Ba5Mg (C2/m, #12) was studied in ML-r²SCAN, quasi-harmonic to first order, where its direction-averaged linear expansion coefficient α_L(300 K) computed with the r2SCAN functional equals 21.6 ×10⁻⁶ K⁻¹.

Within ML-r2SCAN, double perovskite Ba2InO6Ta is found to have a lattice contribution to the thermal conductivity at 300 K (directional average, single isotope per element, r2SCAN + BTE) of 6.5 W m-1 K-1.

Within an ML model of a learned potential, glassy AlSiOxNy (Al:Si = 68:32, O:N = 89:11) is found to have a density (d) of 2.77 g/cm3.

Within ML-r²SCAN+rVV10, Bi2Ca5Tl2 (Cmce, #64) is found to have an estimated energy gap of 0.00 eV.